Machine-learning estimates, not calculations

{"compound": "V3S (110) deposited on TmIn3 (110)", "method": "surrogate r²SCAN+rVV10", "work of separation [J m⁻²]": 2.1}
{"compound": "I4/mcm Mo2B(001) on P63/mmc Pt2Si3(10-10)", "method": "surrogate r²SCAN+rVV10", "work of separation [J m⁻²]": 3.85}